Approximate values: calculated results with some random noise added.

[approximate r2SCAN+rVV10 with HSE06 band edges] The electron barrier from the lower sheet into the upper for TeO2 on WSe2 is 0.7 eV.
For a system consisting of 1L-HfSe3/1L-SnS2, the approximate r2SCAN+rVV10 with HSE06 band edges electron barrier from the lower sheet into the upper is 0.15 eV.
Density functional theory with approximate r2SCAN+rVV10 with HSE06 band edges puts the electron barrier from the lower sheet into the upper for 1L-InSe/1L-PtSSe at about -0.5 eV.
The predicted electron barrier from the lower sheet into the upper for 1L-ZrNI/1L-MoSe2, using approximate r2SCAN+rVV10 with HSE06 band edges, is about 0.08 eV.
